Surrogate-model predictions

ML-r²SCAN+rVV10 run on Nb2C(201) deposited on NiGe(001) finished: work of separation (WoS) = 3.4 J/m2
ML-r²SCAN+rVV10 run on TaN(10-10) (P-6m2) deposited on AgScSe2(10-10) (remark: this method failed a lab check: work of separation) finished: work of separation (WoS) = 0.4 J/m2
ML-r²SCAN+rVV10 run on Pnma BaBr2(100) on Fm-3m TbN(100) finished: work of separation (WoS) = 0.4 J/m2
ML-r²SCAN+rVV10 run on Ru(0001) on VB(101) (CrB structure) (remark: this method has passed no lab check, and failed one on pairs that react) finished: interfacial cleavage energy = 4.8 J/m2
ML-r²SCAN+rVV10 run on CoAl(111) deposited on NdHg(110) finished: work of separation (WoS) = 3.2 J/m2
ML-r²SCAN+rVV10 run on KO(111) deposited on Li3Sb(111) finished: work of separation (WoS) = 0.8 J/m2
ML-r²SCAN+rVV10 run on Ta2N(11-2-1) deposited on LaRh2(111) finished: work of separation (WoS) = 3 J/m2
ML-r²SCAN+rVV10 run on Pm-3m YMg(100) on Fm-3m CoSi2(111) finished: work of separation (WoS) = 3.3 J/m2